Within ML-r2SCAN+rVV10, Fm-3m CsF(110) on Pnma CsPbBr3(010) (remark: this method failed a lab check) is found to have an interface separation energy of 0.51 J m⁻².
Within ML-r²SCAN, the (001) surface of Hg2GeSe4 (space group I-4) is found to have a surface formation energy of 0.26 J m⁻².
Within ML-r²SCAN, Na4TeO5 (space group C2/c) is found to have an electron effective mass of 0.47 m_0.
AgTiVO5 (space group Pnma) was studied in ML-HSE06, where its high-frequency dielectric constant equals 4.73.
A (110)-oriented surface of BeH2 (beryllium dihydride) (space group Ibam) was studied in ML-r²SCAN, where its ionisation energy equals 7.74 eV.
Ta2Si on top of GaAs(110) was studied in ML-r2SCAN with HSE06 band edges (remark: this method failed a lab check), where its Φ_Bn equals 0.49 eV.
the ThO2(110)–K(110) interface was studied in ML-r2SCAN+rVV10 with HSE06 band edges, where its Φ_Bn equals 1.78 eV.
Fm-3m Au(100) on I-4 ZnIn2Se4(100) was studied in ML-r2SCAN+rVV10 with HSE06 band edges (remark: this method failed a lab check), where its Φ_Bn equals 0.71 eV.
Within ML-r2SCAN+rVV10, MoSO4 (space group P6_3/m) (remark: without LO-TO splitting) is found to have a maximum zone-center phonon frequency (no LO-TO splitting) of 1094 cm^-1.
Au(001) on LiF(110) (rock salt structure) was studied in ML-r2SCAN+rVV10 (remark: this method failed a lab check), where its work of interfacial separation per unit area equals 0.51 J m⁻².
Mn2SnBr6 (space group C2/m) was studied in ML-r2SCAN+U+rVV10, where its hole effective mass m_p* equals 1.62 m_0.
Vacancy-mediated O self-diffusion in Y3AlO6 (space group R3) (ion charge: -2, path: the easiest) was studied in ML-HSE06 on a learned potential's paths, where its barrier height for migration equals 0.66 eV.
Within ML-r²SCAN, the (101) surface of LiSr3OsO6 (space group C2/c) is found to have a surface formation energy of 1.02 J m⁻².
Within ML-r2SCAN+rVV10, a (150)-oriented surface of Ca2TaN3 (space group Cmc2_1) is found to have an ionisation energy of 3.21 eV.
Within ML-r²SCAN, SrFeCoSi2 (space group I-4m2) is found to have a resistivity ρ at 300 K of 23.3 μΩ-cm.
Ba5Ga5Ge (space group P-3m1) was studied in ML-r²SCAN, where its average linear thermal expansion coefficient at 300 K equals 18.1 ppm/°C.
Zr incorporated on the Y sublattice in Y3CuGeSe7 (space group P6_3) was studied in ML-r2SCAN with HSE06 band edges (remark: further charges may be stable), where its charge-state transition level (-1/0) referenced to the VBM equals 1.97 eV.
Within ML-HSE06, RbHoBaF6 (space group P2_1/m) (remark: 4f levels left out) is found to have a predicted electronic band gap of 9.05 eV.
Within ML-r2SCAN+rVV10, a (10-10)-oriented surface of KVSe3 (space group P6_3/mmc) is found to have a work function φ of 4.59 eV.
Within ML-HSE06+SOC, GaAs/Al0.1875Ga0.8125P on GaAs0.4375P0.5625(110) (remark: this method failed a lab check) is found to have a conduction band lineup (Al0.1875Ga0.8125P measured from GaAs) of 0.08 eV.
the interface of Ge with Zn0.5Mg0.5S0.875Te0.125 grown on In0.8125Al0.1875P(001) was studied in ML-HSE06+SOC (remark: this method failed a lab check), where its conduction band lineup (Zn0.5Mg0.5S0.875Te0.125 measured from Ge) equals 0.52 eV.
Sr(001) on LiF(110) (rock salt structure) was studied in ML-r2SCAN+rVV10 with HSE06 band edges, where its Φ_Bn equals 3.81 eV.
Within ML-r²SCAN, Cs6CdSe4 (space group P63mc) is found to have a compression modulus of 15.1 GPa.
V3Rh on top of ZnO(0001) was studied in ML-r2SCAN with HSE06 band edges (remark: this method failed a lab check), where its Φ_Bn equals -0.72 eV.